orthorhombic Rh3Mg2B2 [Cmmm], (221)-oriented surface / an ML model of the study of adsorption in HSE06+D4 (starting from r2SCAN's structures) / HSE06-D4 adsorption energy of NH3: -1.24 eV
cubic Au4Al13Fe4 [F-43m] / ML-DFT-r2SCAN (remark: without LO-TO splitting) / maximum zone-center phonon frequency (no LO-TO splitting): 396 cm⁻¹